ML-r2SCAN+rVV10 gives HfO5Se (P2_1/c) a spacing of the two lowest CBs of 0.13 eV. ML-r2SCAN+rVV10 predicts that C7HClKPO4 (P2_1/c) has a spacing of the two lowest CBs of 0.00 eV.